Approximate values from a learned model for real and hypothetical materials (not calculations):

Q: What does ML-HSE06+SOC give for Al0.4375Ga0.5625N/In0.125Al0.875N on GaGe(0001) (remark: this method failed a lab check)?
A: The hole barrier from the first layer into the second is 0.2 eV.

Q: What does ML-r²SCAN give for the (010) surface plane of BaCoGa in Pnma?
A: The work function is 2.5 eV.

Q: What does ML-r²SCAN give for the (110) surface of Mg4As6N12Se in I-43m (from the bulk band edges)?
A: The ionization potential is 6.8 eV.

Task: estimate the ML-r2SCAN+rVV10 result for Im-3m W(100) on P63/mmc NbSe2(0001) (remark: this method failed a lab check).
Answer: work of separation 2.7 J/m²